Surrogate-model predictions for known or invented materials

crystal & space group & functional & static ε$_r$ \\
\hline
NaBeP & P6$_3$/mmc, #194 & ML-r2SCAN & 11 \\